Task: estimate the ML-DFT (r2SCAN) result for Pt and Rh on each other's sites in Pt2Rh4Sn2Ge [P2/m] (charge: 0).
Answer: formation energy of a pair of neighbouring anti-site defects 0.0 eV

Task: estimate the ML-hybrid DFT (HSE06) result for the O5 P1 V1 (101) surface [Pnma, orthorhombic] (from the bulk band edges).
Answer: ionisation energy 9.5 eV

Q: What does ML-DFT (r2SCAN) give for the Ag3 O8 P2 Sc1 (11-2) surface [C2/m, monoclinic]?
A: The ionisation energy is 6.1 eV.

Task: estimate the ML-DFT (r2SCAN) result for Ta66B34 metallic glass (remark: a learned potential made the glass).
Answer: density 14.5 g/cm3

Task: estimate the ML-DFT (r2SCAN) result for amorphous Hf57N25O18 at 2.580 g/cm³ (remark: a learned potential made the glass).
Answer: εs 18

Task: estimate the ML-DFT (r2SCAN) result for amorphous S45Bi21Pb19Al15 oxide (remark: a learned potential made the glass).
Answer: εs 13

Q: What does ML-r2SCAN+rVV10 with HSE06 band edges give for Al3Sc(111) on Li-ended LiAlO2(101) (γ-LiAlO2 structure)?
A: The Schottky barrier Φn is 2.0 eV.

Q: What does ML-DFT (r2SCAN) give for the Ag3 O9 Rb5 Sb2 (110) surface [P-1, triclinic]?
A: The ionisation energy is 3.4 eV.